Rough figures, taken from calculations and perturbed at random

Compound & Space group & System & Method & Remark & Result \\
\hline
MgO & - & migration of the beryllium interstitial, charge state +2 & approximate r²SCAN & - & ΔE$_{m}$ for 3D migration 2.34 eV \\
zircon-type HfSiO$_{4}$ & - & migration of the tungsten interstitial, charge state +6 & approximate r²SCAN & - & migration barrier along [0 0 1] 1.43 eV \\
GaAs & - & migration of the tungsten interstitial, charge state +2, unpaired electrons: 2 & approximate r²SCAN & The search reached its limit of time before it had tried every likely hop, so a lower path is likelier than usual; If the spin changes on the way, to 4 unpaired electrons, the barrier in r2SCAN could be as low as 1.17 eV; If the spin changes on the way, to 4 unpaired electrons, the barrier in HSE06 could be as low as 1.24 eV & ΔE$_{m}$ for 3D migration 1.37 eV \\
ZnTe & - & migration of the antimony interstitial, charge state +1 & approximate r²SCAN & - & ΔE$_{m}$ for 3D migration 0.71 eV \\
bixbyite Y$_{2}$O$_{3}$ & - & migration of the sulfur interstitial, charge state +2 & approximate r²SCAN & - & ΔE$_{m}$ for 3D migration 1.12 eV \\
zircon-type ZrSiO$_{4}$ & - & migration of the ruthenium interstitial, charge state +2 & approximate HSE & At the highest saddle the closed shell isn't the lowest electronic state; If the spin changes on the way, to 2 unpaired electrons, the barrier in r2SCAN could be as low as 1.82 eV; If the spin changes on the way, to 2 unpaired electrons, the barrier in HSE06 could be as low as 1.93 eV & migration barrier along [0 0 1] 2.1 eV \\
tetragonal TiSrO$_{3}$ & - & migration of the sulfur interstitial, charge state +2 & approximate r²SCAN & - & ΔE$_{m}$ for 3D migration 0.26 eV \\
wurtzite BeO & - & beryllium-vacancy-assisted migration of beryllium-site calcium, charge state -2 & approximate r²SCAN & - & migration barrier in the (0 0 1) plane 2 eV \\
ordered crystalline ZnGaInO$_{4}$ & - & migration of the sulfur interstitial, charge state 0 & approximate r²SCAN & - & migration barrier along [0 1 0] 1.22 eV \\
W & Im-3m & Cr migration by the vacancy mechanism, bcc, on W's site, paired with a vacancy of W & approximate r²SCAN & The final single points moved r2SCAN's barrier by +0.25 eV, so it depends on the k-points, or on which electronic state a run finds & ΔE$_{m}$ for 3D migration 1.76 eV \\
ZnO & - & migration of the tantalum interstitial, charge state +5 & approximate r²SCAN & In r2SCAN a form with the displaced host atom further from the guest, or the host further rearranged, lies up to 0.8 eV below the lowest compact form & migration barrier in the (0 0 1) plane 1.59 eV \\
fluorite-type CaF$_{2}$ & - & migration of the tin interstitial, charge state +2 & approximate HSE & r2SCAN's barrier changed by -0.37 eV from the smaller supercell to the larger, so it may not be converged in the cell's size & ΔE$_{m}$ for 3D migration 2.57 eV \\
rhombohedral AlLaO$_{3}$ & - & migration of the phosphorus interstitial, charge state +5 & approximate r²SCAN & r2SCAN's barrier changed by +0.54 eV from the smaller supercell to the larger, so it may not be converged in the cell's size & ΔE$_{m}$ for 3D migration 2.02 eV \\
hcp Co & - & migration of the fluorine interstitial & approximate r²SCAN & - & ΔE$_{m}$ for 3D migration 0.5 eV \\
YF3 & Pnma & He migration by the interstitial mechanism, orthorhombic, charge 0 & approximate HSE & - & migration barrier along [0 1 0] 0.55 eV \\
4H-SiC & - & silicon-vacancy-assisted migration of silicon-site aluminum, charge state -1, unpaired electrons: 2 & approximate r²SCAN & - & migration barrier in the (0 0 1) plane 4.68 eV \\
ZrO2 & P21/c & Sc migration by the vacancy mechanism, monoclinic, on Zr's site, paired with a vacancy of Zr, charge -5 & approximate HSE & The guest and the vacancy have formal charges of one sign, so they may repel, and be kept together only by the definition & migration barrier along [0 0 1] 2.5 eV \\
AlAs & - & migration of the ruthenium interstitial, charge state 0, unpaired electrons: 2 & approximate r²SCAN & - & ΔE$_{m}$ for 3D migration 1.1 eV \\
corundum Al$_{2}$O$_{3}$ & - & migration of the beryllium interstitial, charge state +2 & approximate r²SCAN & - & ΔE$_{m}$ for 3D migration 1.64 eV \\
bixbyite In$_{2}$O$_{3}$ & - & migration of the argon interstitial, charge state 0 & approximate r²SCAN & - & ΔE$_{m}$ for 3D migration 2.92 eV \\
rutile GeO$_{2}$ & - & migration of the silver interstitial, charge state +1 & approximate HSE & - & migration barrier along [0 0 1] 0.19 eV \\
Si & - & migration of the sodium interstitial, charge state +1 & approximate r²SCAN & - & ΔE$_{m}$ for 3D migration 1.02 eV \\
zinc-blende ZnS & - & migration of the indium interstitial, charge state +3 & approximate r²SCAN & In r2SCAN a form with the displaced host atom further from the guest, or the host further rearranged, lies up to 0.3 eV below the lowest compact form & ΔE$_{m}$ for 3D migration 1.78 eV \\
Ge & - & migration of the calcium interstitial, charge state +2 & approximate r²SCAN & - & ΔE$_{m}$ for 3D migration 1.77 eV \\